Approximate values: calculated results with some random noise added.

The short answer is that the approximate HSE06 ε(3−/2−) − Ev for the B_Si–Mg_Si complex in alpha-quartz SiO2 (P3221) (remark: B_Si–Mg_Si(-3) may not be converged) is 5.8 eV.
We report the approximate r2SCAN+rVV10 with HSE06 band edges p-SBH for a film of cubic HoTl(110) on cubic La2Hf2O7(110) (remark: this method failed a lab check: a barrier's change between two metals on one substrate; 4f levels left out) as about 3.93 eV.
System: the crystalline TiN–a-Al2O3 interface (remark: a learned potential made the glass); functional: approximate r2SCAN; unrelaxed W_sep: 1.39 J m⁻².
Method: approximate HSE06; property: association energy for neutral pair from neutral constituents (positive = bound); structure: Hf on Si's site next to P on Si's site in β-Si3N4 (P63/m); value: 0.64 eV.
Here the n-SBH for a film of cubic Ra(110) on cubic LaP(100) (remark: this method failed a lab check: a barrier's change between two metals on one substrate) is given by approximate r2SCAN+rVV10 with HSE06 band edges as about -0.73 eV.
We report the approximate HSE06 association energy for neutral pair from neutral constituents (positive = bound) for the Al_Ga–Si_Ga complex in ZnGaInO4 (P2/m, ordered arrangement of the alloy atoms) as -0.2 eV.
For a system consisting of the B_Ga–Ge_Ga complex in GaN, the approximate HSE06 association energy for neutral pair from neutral constituents (positive = bound) is about -0.13 eV.
The approximate r2SCAN result for the minimum computed energy of the pair at 4.64 Å relative to the pair at its shortest separation (total charge 0) of the F_O–Sr_La complex in rhombohedral perovskite AlLaO3 is -0.20 eV.
If approximate r2SCAN is used for the interface of In0.5Al0.5P on In0.5Ga0.5P(001), the resulting conduction band offset (In0.5Al0.5P relative to In0.5Ga0.5P) is 0.5 eV.
The predicted ε(0/2+) − Ev for the C_N–C_N complex in sinoite (Si2N2O), using approximate PBE0, is 0.90 eV.
The approximate HSE06 number for the association energy for EF at the CBM (positive = bound) of the Cd_Ga–V_P complex in GaP (remark: v_P(-3) can rearrange into a lower defect; v_P can rearrange into a lower defect; a lower state of v_P(-3) may be missing) is about -0.2 eV.
Approximate r2SCAN+rVV10 with HSE06 band edges predicts the valence band offset (bottom layer relative to the top layer) for a W0.75Mo0.25S2/PtS2 van der Waals heterostructure (remark: this method failed a lab check: barrier for holes) to be about -1.08 eV.
Approximate HSE06 predicts the association energy for neutral pair from neutral constituents (positive = bound) for the C_Si–Cl_C complex in 4H-SiC (remark: C_Si–Cl_C can rearrange into a lower defect) to be about 2.6 eV.
In the case of Hg0.125Mg0.875Se0.5625Te0.4375/Cd0.0625Mg0.9375S0.75Te0.25 on Hg0.3125Mg0.6875Se(001), the valence band offset (first layer relative to the second layer) from approximate HSE06 + spin-orbit coupling is about 0.2 eV.
Note on the Ti_Hf–Y_Zr complex in ZrHfO4 (Pc, ordered arrangement of the alloy atoms): ε(−/0) − Ev with approximate PBE0 is about 1.24 eV.
The Ec − ε(−/0) obtained with approximate HSE06 for the Al_Si–V_N complex in beta-Si3N4 is about 2.1 eV.
Within approximate HSE06, the association energy for neutral pair from neutral constituents (positive = bound) for N on O's site next to S on O's site in wurtzite ZnO (P63mc) (remark: N_O–S_O can rearrange into a lower defect) comes to about -0.2 eV.
